Neither calculated nor measured, every value below is a machine-learned model's estimate of what the named method would find. Some random noise has been added.

ML-r2SCAN puts the segregation energy (best interface site versus semiconductor bulk, negative values favour pile-up) for Lu3Si5 on Si(111) with one Ti atom in an interstitial position at the interface (remark: an idealized interface) at about -0.21 eV.
With exchange and correlation described by ML-r2SCAN, the interfacial segregation energy for the Cr interstitial at the buried interface of ScPt3-covered Si(111) (remark: an idealized interface) is -1.45 eV.
Q: What is the ML-r2SCAN best-site segregation energy (interface minus semiconductor interior) for N on a host lattice site at the buried interface of Yb3Ge5-covered Ge(001) (remark: an idealized interface)? A: -2.5 eV.
For reference, the ML-r2SCAN segregation energy (negative when the best interface site is more stable than a site inside the semiconductor) for Sc at an interstitial site in the interfacial region of ZrGe2/SiGe(110) (remark: an idealized interface) is about -1.9 eV.
The ML-r2SCAN best-site segregation energy (interface minus semiconductor interior) for Pd (fcc) on Si(111) with one Sb atom in place of a host Si atom at the interface (remark: an idealized interface) is about -0.62 eV.
We report the ML-r2SCAN interface segregation energy (referenced to the dopant inside the semiconductor, negative if the best interface site attracts it) for Ge at a site normally held by Si at the interface of Si(110) with an overlayer of ScNi2Ga (remark: an idealized interface) as about 0.19 eV.
